Machine-learning estimates, not calculations

| Formula | Theory | Ideal work of separation (W_sep) [J/m²] |
|---|---|---|
| trigonal PtSe2(0001)/cubic NiSi2(111) | ML-predicted r²SCAN+rVV10 | 1.04 |
| hexagonal Os(10-11)/cubic HoTl(100) | ML-predicted r²SCAN+rVV10 | 4.22 |
| cubic Fe4N(100)/hexagonal Zr5Si3(10-10) | ML-predicted r²SCAN+rVV10 | 4.33 |
| tetragonal SrWO4(101)/trigonal La2O3(0001) | ML-predicted r²SCAN+rVV10 | 0.76 |